# Estimates from a network trained on simulations for real and hypothetical materials (not first-principles results)

When 1L ZrNCl in contact with Ag(111) is calculated with ML-r2SCAN+rVV10 with HSE06 band edges (remark: this method failed a lab check), the electron barrier is 0.12 eV.

We ran ML-DFT (r2SCAN) on the Ca-Y-Ni compound Ca3YNi8 in #160 and found that its bulk modulus is 106 GPa.